Machine-learning estimates for known or invented materials (not first-principles results):

At the ML model of a learned potential level, amorphous As30Si12Se58 shows a mass density ρ_m of 3.8 g/cc.
According to an ML model of a learned potential, amorphous Ge31Sb10S48Te11 has a mass density ρ_m of 3.8 g/cc.
At the ML model of a learned potential level, amorphous Sb85Ti15 oxide shows a mass density ρ_m of 4.4 g/cc.
According to an ML model of a learned potential, a-Ga29Al9Te22Se40 (at.%) has a mass density ρ_m of 4.6 g/cc.